Estimates for ideal, clean interfaces

When BiTaO4(010)/SnNb2O6(001) is calculated with estimated r2SCAN+rVV10, the work of separation is 0.61 J m-2.

We ran estimated r2SCAN+rVV10 on PaIr3(110)/Ba2SnO4(001) (remark: this method failed a lab check: work of separation) and found that its work of separation is 1.27 J m-2.

When ZrW2(110)/ZrIr3(100) is calculated with estimated r2SCAN+rVV10, the work of separation is 6.18 J m-2.

We ran estimated r2SCAN+rVV10 on TiRu(110)/LaOS(201) (remark: this method failed a lab check: work of separation) and found that its work of separation is 2.55 J m-2.

When AlF3(10-14)/BaAgSb(10-10) is calculated with estimated r2SCAN+rVV10, the work of separation is 0.58 J m-2.

When ScGe(111)/SrMoO4(101) is calculated with estimated r2SCAN+rVV10 (remark: this method failed a lab check: work of separation), the work of separation is 0.71 J m-2.

We ran estimated r2SCAN+rVV10 on Cmcm CrB(021) on P213 PdGa(110) and found that its work of separation is 3.87 J m-2.

When Ag2F(01-11)/PbF4(001) is calculated with estimated r2SCAN+rVV10 (remark: this method failed a lab check: work of separation), the work of separation is 1.1 J m-2.

When Si(110)/BiO2(100) is calculated with estimated r2SCAN+rVV10, the work of separation is 3.77 J m-2.

We ran estimated r2SCAN+rVV10 on Re(0001)/ScAlN2(110) [wurtzite (10-10)] (remark: this method failed a lab check: work of separation) and found that its work of separation is 2.55 J m-2.

When TbZn(110)/ZrGe(001) is calculated with estimated r2SCAN+rVV10, the work of separation is 2.32 J m-2.

When P4/mmm TiAl(101) on Pm-3m LaPd3(100) is calculated with estimated r2SCAN+rVV10, the work of separation is 3.95 J m-2.